Approximate values: calculated results with some random noise added.

Estimated separation work for CuScO2 (11-20) (P63/mmc) on a TiO2 (112) (I41/amd) substrate (approximate r2SCAN+rVV10): 0.7 J/m^2.
The value we adopt for the approximate r2SCAN+rVV10 with HSE06 band edges valence band lineup (ZrSe3 measured from ZrNBr) of a bilayer with ZrNBr on top of ZrSe3 (remark: this method failed a lab check: barrier for holes) is 1.2 eV.
For a nearest-neighbor Va_O–C_O pair in monoclinic zirconium(IV) oxide, we find the approximate r²SCAN E_rel (lowest found at r = 4.05 Å, q = 0, zero at the nearest pair) to be about 1.0 eV.
In the case of an Ir (001) coating on rutile-type SiO2 (100) (remark: this method failed a lab check: a work of adhesion's change between two substrates), the ideal work of separation (W_sep) from approximate r2SCAN+rVV10 is 0.45 J/m^2.
As for an In0.375Al0.625As/GaAs0.5Sb0.5 heterostructure grown on InP(001), the conduction band lineup (GaAs0.5Sb0.5 measured from In0.375Al0.625As) with approximate HSE06+SOC comes out at 0.11 eV.
In this work, the upper-bound migration barrier for 3D percolation for diffusion of interstitial Sb in monoclinic zirconium(IV) oxide (P21/c, monoclinic, q=-1) at the approximate r²SCAN level is about 2.8 eV.
